Estimated by a model fitted to DFT

formula  functional  remark  ideal work of separation [J/m²]
CoAl(110) deposited on Nb₂O₅(111) (B-type pentoxide type)  surrogate r²SCAN+rVV10  this method failed a lab check: a work of adhesion's change between two substrates  1.35
rhombohedral CaCN₂(011̄2) on α-CdP₂(100)  surrogate r²SCAN+rVV10  -  0.73
cubic YMg(100) on cubic Ir(110)  surrogate r²SCAN+rVV10  -  5.22
cubic VH₂(111) on cubic FeNi₃(110)  surrogate r²SCAN+rVV10  -  3.57
cubic Laves phase HfMo₂(110) on C15 LuIr₂(100)  surrogate r²SCAN+rVV10  -  4.84
hexagonal LaCu₂(101̄0) on rhombohedral RbSmO₂(0001)  surrogate r²SCAN+rVV10  this method failed a lab check: work of separation  0.45
cubic TiN(100) on trirutile ZnSb₂O₆(100)  surrogate r²SCAN+rVV10  this method failed a lab check: work of separation  2.64
cubic ScPd₃(110) on trigonal Ag₂F(101̄0)  surrogate r²SCAN+rVV10  -  2.94
tetragonal InGaP₂(100) [zincblende (110)] on cubic KMnF₃(111)  surrogate r²SCAN+rVV10  -  0.84
P63/mmc Be(0001) on Pm-3m YbIn(110)  surrogate r²SCAN+rVV10  -  2.25
I4/mmm MoSi2(001) on P-3m1 Sc2C(01-11)  surrogate r²SCAN+rVV10  -  3.78
cubic MgAg(100) on tetragonal TiAlN₂(001) [rock salt (100)]  surrogate r²SCAN+rVV10  -  1.5
trigonal Sc₂C(0001) on cubic LaPt₂(111)  surrogate r²SCAN+rVV10  -  2.73
cubic CoAl(100) on cubic GaAs(100)  surrogate r²SCAN+rVV10  this method failed a lab check: work of separation  3.79
face-centered cubic Ag(100) on stannite Cu₂CdGeTe₄(001)  surrogate r²SCAN+rVV10  this method failed a lab check: work of separation  1.04
hexagonal TaSi₂(101̄0) on monoclinic SrGa₄O₇(001)  surrogate r²SCAN+rVV10  this method failed a lab check: work of separation  2.49
Ni(001) deposited on ZrC(001) (rock salt type)  surrogate r²SCAN+rVV10  this method has passed no lab check, and failed one on pairs that react  3.34
cubic Ir(110) on cubic ZrRu(100)  surrogate r²SCAN+rVV10  -  5.59
Fd-3m YPt2(100) on I4/mmm WSi2(110)  surrogate r²SCAN+rVV10  -  3.36
HfO₂(011) (Pbca) on cubic BN(110)  surrogate r²SCAN+rVV10  -  1.29
monoclinic Zn₂V₂O₇(110) on cubic CaF₂(111)  surrogate r²SCAN+rVV10  -  0.71
rhombohedral PdCoO₂(011̄2) on orthorhombic Ag₃Sn(001)  surrogate r²SCAN+rVV10  -  1.43
Cmcm BaPd(111) on Fm-3m PtIn2(110)  surrogate r²SCAN+rVV10  -  1.54
Pm-3n Nb3Ge(111) on Fm-3m YH2(111)  surrogate r²SCAN+rVV10  -  2.35
cubic GaAs(111)B on rhombohedral CaMgC₂O₆(101̄4)  surrogate r²SCAN+rVV10  -  0.39
hexagonal VP(101̄0) on rhombohedral LaCuO₂(011̄2)  surrogate r²SCAN+rVV10  this method failed a lab check: work of separation  1.19
tetragonal Si₃Ge(210) [diamond structure (310)] on cubic NaCl(100)  surrogate r²SCAN+rVV10  -  0.27
monoclinic TaON(111̄) on trigonal SnS₂(0001)  surrogate r²SCAN+rVV10  -  0.31
orthorhombic Rb₂S₃(110) on cubic ZnS(111)B  surrogate r²SCAN+rVV10  -  0.68
Fd-3m LuIr2(111) on P63/mmc AuSn(0001)  surrogate r²SCAN+rVV10  -  3.08
hexagonal GaN(112̄0) on tetragonal MgAs₄(101)  surrogate r²SCAN+rVV10  -  1.02
tetragonal ZrS(001) on tetragonal Ba₂Nb₅O₉(001)  surrogate r²SCAN+rVV10  -  0.95